Rough figures, taken from calculations and perturbed at random.

For the E_bind (positive if bound) for V_O^{+2} + V_Si^{0} ⇌ (V_O-V_Si)^{+2} for a vacancy of O next to a vacancy of Si in Si2N2O (Cmc21) (remark: the host may rearrange around v_O–v_Si(+2); a lower state of v_O–v_Si(+2) may be missing; v_Si can rearrange into a lower defect), the approximate r²SCAN value is 4.1 eV.
If you need the E_mig within the (0 0 1) plane for K diffusing interstitially in wurtzite BeO (1+ charge state), approximate r²SCAN gives 1.4 eV.
With approximate HSE, the barrier to migration in the [0 0 1] direction for N migration by the interstitial mechanism in HfO2 (Pca21, polar orthorhombic, charge -3) (remark: r2SCAN's barrier changed by -0.35 eV from the smaller supercell to the larger, so it may not be converged in the cell's size) is about 1.1 eV.
Applied to the complex formed by an O substitutional on N and a Hf substitutional on Al in wurtzite AlN, approximate PBE0 gives the E_bind (positive if bound) for Hf_Al^{0} + O_N^{0} ⇌ (Hf_Al-O_N)^{0} as 1.47 eV.
Estimated transition level (-1/-3) above Ev for the complex formed by a Mg substitutional on Hf and an Al substitutional on Hf in monoclinic HfO2 (remark: the host may rearrange around Al_Hf–Mg_Hf(-1)) (approximate PBE0): about 1.91 eV.
Based on approximate HSE, the metastable double donor level (+2/+1) below Ec for the complex formed by a Sc substitutional on Ga and a C substitutional on N in wurtzite GaN is estimated at about 3.60 eV.
The predicted transition level (+2/0) above Ev for the complex formed by an O substitutional on N and an O substitutional on N in β-Si3N4, using approximate r²SCAN, is 2.44 eV.
The approximate r2SCAN with hybrid band edges electron injection barrier for a-La0.9Sr0.1O1.45 on GaN (remark: a learned potential made the glass; this method failed a lab check: barrier for electrons) is 1.48 eV.
For reference, the approximate r2SCAN+rVV10 with HSE06 band edges barrier height for electrons going from MoSi2N4 to HfSe2 for HfSe2 on MoSi2N4 is -1.43 eV.
When As diffusing interstitially in wurtzite ZnO (3+ charge state) (remark: In r2SCAN a form with the displaced host atom further from the guest, or the host further rearranged, lies up to 0.4 eV below the lowest compact form) is treated with approximate r²SCAN, the E_mig within the (0 0 1) plane is about 1.1 eV.
Modelling WSeTe on Mo0.75W0.25Te2 (remark: this method failed a lab check: barrier for holes) with approximate r2SCAN+rVV10 with HSE06 band edges, one finds that the barrier height for holes going from Mo0.75W0.25Te2 to WSeTe is about -0.37 eV.
For the E_bind (positive if bound) for Fermi energy at the valence band edge of the complex formed by a Ga substitutional on Si and a B substitutional on Si in quartz (SiO2) (P3221) (remark: the host may rearrange around B_Si–Ga_Si(0)), approximate HSE yields 1.2 eV.
Our approximate r²SCAN estimate of the transition level (0/-2) above Ev for La on Zr's site next to La on Zr's site in HfZrO4 (Pc, an ordered alloy) (remark: La_Zr–La_Zr(0) has rearranged away from the named sites; the host may rearrange around La_Zr–La_Zr(0)) is 0.5 eV.
Entry for Hf2Pd on 3C-SiC(110) (remark: this method failed its lab check): approximate r2SCAN with HSE06 band edges electron injection barrier = about 0.57 eV.
The approximate PBE0 data give the E_bind (positive if bound) for C_N^{0} + Mg_B^{+1} ⇌ (C_N-Mg_B)^{+1} for the complex formed by a Mg substitutional on B and a C substitutional on N in hexagonal BN as 1.1 eV.
Note on the complex formed by a Mg substitutional on Hf and an Al substitutional on Hf in ferroelectric orthorhombic HfO2: E_bind (positive if bound) for Al_Hf^{-1} + Mg_Hf^{-2} ⇌ (Al_Hf-Mg_Hf)^{-3} with approximate PBE0 is about 0.27 eV.
For the ScB2/CdZnTe2(001) contact (remark: this method failed its lab check), we find the approximate r2SCAN with HSE06 band edges electron injection barrier to be about 0.90 eV.
